tetragonal Au₂Na₂K [P4₂/mnm, no. 136] was studied in ML-r2SCAN meta-GGA, where its electrical resistivity at 300 K equals 30.0 uOhm cm.